# Predictions of a model fitted to DFT for real and hypothetical materials (not simulated directly)

Calculations on a (010)-oriented surface of perovskite CaRuO3 with ML-r²SCAN yield an energy of adsorption of CO (r²SCAN meta-GGA) of -1.83 eV.

Calculations on a (001)-oriented surface of ordered TiSb0.5As2.5PtRh (Pm, No. 6) with an ML model of the study of adsorption in HSE06 (starting from r²SCAN's structures) yield a HSE06 adsorption energy of H of -0.26 eV.

Calculations on a (130)-oriented surface of Ta3SiV (Cmcm, No. 63) with ML-RPBE yield an Ead of H using RPBE of -1.03 eV.

With an ML model of the study of adsorption in HSE06+D4 (starting from r²SCAN's structures), we obtain for a (11-20)-oriented surface of HgAlSbTe (R3m, No. 160) a ΔE_O* (HSE06+D4) of -0.17 eV.

With ML-r²SCAN, we obtain for a (20-21)-oriented surface of Sc3Co8Sn (P3m1, No. 156) an Ead of H using r²SCAN of -0.86 eV.

Calculations on a (120)-oriented surface of CuAl (P212121, No. 19) with an ML model of the study of adsorption in HSE06 (starting from r²SCAN's structures) yield an OH adsorption energy (HSE06) of -1.40 eV.

With ML-RPBE, we obtain for a (11-1)-oriented surface of K3As2Te4 (C2/c, No. 15) an Ead of H using RPBE of 0.32 eV.

With ML-RPBE, we obtain for a (001)-oriented surface of Cu2ZnO4 (I41/amd, No. 141) a RPBE-calculated adsorption energy E_ads for CO of -0.51 eV.